Machine-learning estimates, not calculations

crystal; space group; system; theory; result
tetragonal SrTiO3; I4/mcm; 1NN complex of Ta occupying one Sr site with a vacancy on the O sublattice; ML-HSE06; neutral binding energy 0.1 eV
zircon, ZrSiO4; -; As_O substitutional defect with a single N atom replacing O as its nearest neighbour; ML-estimated HSE06; pair binding energy at total charge +1 2.12 eV